Throughout this document, values are a machine-learned model's estimates of what the named functional would produce, not calculations or measurements. Some random noise has been added.

Note that the estimated HSE06 neutral-interstitial binding energy for the Cu_i defect trapped by a cluster of four P substituted next to a vacancy in silicon is 3.46 eV.
With exchange and correlation described by estimated HSE06, the neutral binding energy (referenced to the two isolated neutral defects, positive if pairing is favoured) for SiGe containing an interstitial F atom and substitutional W on the Si site as nearest neighbours is about 1.6 eV.
For the Zn-on-Ge substitution with a single Cr interstitial as its nearest neighbour in germanium, the defect binding energy (pair and separate parts all uncharged, positive means bound) expected from estimated HSE06 is about 2.3 eV.
The estimated HSE06 prediction for the interstitial trapping energy of the Be4V cluster in Ge (Fd-3m) with interstitial S attached (remark: all defects neutral) is 6.1 eV.
